# Surrogate-model predictions for real and hypothetical materials (not simulated directly)

crystal; symmetry; method; remark; result
a-SiO2/a-HfO2 interface with Li–Al oxide interlayer (cation ratio 75:25); -; ML-r2SCAN; "a learned potential made the glass; this method failed a lab check; the HfO2 is largely crystalline"; V_th shift -0.674 V
(11-21)-oriented Cu2Pt3Ga surface; P6_3/mmc, No. 194; ML-r2SCAN; -; vacuum work function 5.05 eV
VCoCu2Se8; P2/m; ML-r2SCAN; -; formation enthalpy -0.33 eV/atom
junction between β-(Al0.625Ga0.375)2O3 and β-Ga2O3 grown on β-Al0.5Ga1.5O3(−201); -; an ML model of a dielectric-dependent hybrid+SOC; this method failed a lab check; electron barrier from the first layer into the second layer -1.07 eV